Properties predicted by machine learning (not simulated directly)

crystal & theory & remark & hole barrier from the first layer into the second [eV] \\
\hline
In0.1875Ga0.8125P/In0.75Ga0.25As on InP(110) & ML-HSE06 + spin-orbit coupling & this method failed a lab check & -0.27 \\
GaAs0.125Sb0.875–AlAs0.5625Sb0.4375 heterointerface (substrate: GaSb(001)) & ML-HSE06 + spin-orbit coupling & this method failed a lab check & 0.58 \\
MgS–Ge0.90625Sn0.09375 heterointerface (substrate: Ge(110)) & ML-HSE06 + spin-orbit coupling & this method failed a lab check & -2.49 \\
GaAs0.125P0.625Sb0.25–Ge heterointerface (substrate: GaAs(110)) & ML-HSE06 + spin-orbit coupling & this method failed a lab check & -0.50 \\
In0.5Al0.5As–Zn0.3125Cd0.1875Mg0.5Se0.75Te0.25 heterointerface (substrate: InP(110)) & ML-HSE06 + spin-orbit coupling & this method failed a lab check & 0.65 \\
In0.1875Al0.8125Sb/Al0.8125Ga0.1875Sb on ZnTe(001) & ML-HSE06 + spin-orbit coupling & this method failed a lab check & 0.06 \\
Si0.09375Ge0.90625/In0.75Al0.25P on GaAs(001) & ML-HSE06 + spin-orbit coupling & this method failed a lab check & 0.98 \\
Zn0.375Cd0.625S0.0625Se0.9375–Zn0.8125Mg0.1875Se0.8125Te0.1875 heterointerface (substrate: In0.75Al0.25As(001)) & ML-HSE06 + spin-orbit coupling & this method failed a lab check & -0.25 \\
InAs–In0.3125Al0.6875As0.9375P0.0625 heterointerface (substrate: InP(001)) & ML-HSE06 + spin-orbit coupling & this method failed a lab check & 0.43 \\
In0.1875Al0.8125As/In0.9375Al0.0625As on GaAs0.125Sb0.875(001) & ML-HSE06 + spin-orbit coupling & this method failed a lab check & -0.16 \\
Al0.3125Ga0.6875Sb–AlAs0.125Sb0.875 heterointerface (substrate: GaSb(001)) & ML-HSE06 + spin-orbit coupling & this method failed a lab check & 0.38 \\
In0.0625Al0.25Ga0.6875N–AlN heterointerface (substrate: In0.125Ga0.875N(0001)) & ML-HSE06 + spin-orbit coupling & this method failed a lab check & 0.30 \\